Task: estimate the ML-r2SCAN with hybrid band edges result for the LuTe1.09N0.27/4H-SiC interface (remark: a learned potential made the glass; this method failed a lab check).
Answer: conduction-band offset ΔEc (barrier for electrons) 0.18 eV